Estimates, from a fitted model

ML-estimated elastic constant C44 of Ca(PS₃)₂ at 300 K: 14 gigapascals